Rough figures, taken from calculations and perturbed at random

approximate HSE06 run on α-quartz SiO2, Sn on Si's site next to Zr on Si's site finished: binding energy (positive if they attract) (between neutral defects) = 0.23 eV
approximate HSE06 run on wurtzite AlN (P63mc), empty Al lattice site with the Y_Al substitutional defect as its nearest neighbour (remark: Y_Al–v_Al(+1) can rearrange into a lower defect; Y_Al–v_Al can rearrange into a lower defect; the host may rearrange around Y_Al–v_Al(+1); v_Al can rearrange into a lower defect) finished: binding energy of the pair in charge state +1 = 0.21 eV
approximate HSE06 run on 4H-SiC, complex of one Be atom in place of a host Si atom and one Ge atom in place of a host Si atom at nearest-neighbour separation finished: binding energy (positive if they attract) (Fermi level at the valence band's top) = 0.14 eV
approximate HSE06 run on wurtzite GaN (P63mc), complex of Cd at a Ga site and substitutional O on the N sublattice finished: binding energy for Cd_Ga(-1) + O_N(+1) → Cd_Ga–O_N(0) = 1.19 eV
approximate HSE06 run on bixbyite In2O3, nearest-neighbor pair of a vacant oxygen site and substitutional magnesium on the indium sublattice finished: binding energy for all-neutral constituents = 2.78 eV
approximate HSE06 run on monoclinic HfO2, Lu on the Hf sublattice directly beside the In-on-Hf substitution (remark: the host may rearrange around In_Hf–Lu_Hf(0)) finished: binding energy of the complex formed via In_Hf(0) + Lu_Hf(0) → In_Hf–Lu_Hf(0) = 1.17 eV
approximate HSE06 run on β-Ga2O3, nearest-neighbor pair of a missing gallium atom and fluorine in place of one oxygen atom (remark: v_Ga can rearrange into a lower defect) finished: neutral binding energy = 4 eV
approximate HSE06 run on Hf0.5Zr0.5O2 in hafnia's polar orthorhombic form, with Hf and Zr in alternate (001) planes, La_Zr substitution paired with Y substituting for Zr finished: charge-conserving binding energy for La_Zr(0) + Y_Zr(0) → La_Zr–Y_Zr(0) = 0.62 eV
approximate HSE06 run on monoclinic ZrO2 (P21/c), substitutional Ga on the Zr site next to a single O vacancy finished: binding energy (positive if they attract) (Ga_Zr(-1) + v_O(-1) + e⁻ → Ga_Zr–v_O(-3)) = 1.35 eV
approximate HSE06 run on silicon, single Ge atom replacing Si in the first coordination shell of one C atom in an interstitial position finished: binding energy in the neutral charge state = 0.27 eV
approximate HSE06 run on α-Al2O3, La on Al's site next to Y on Al's site finished: pair binding energy (La_Al(+1) + Y_Al(0) → La_Al–Y_Al(+1)) = 0.12 eV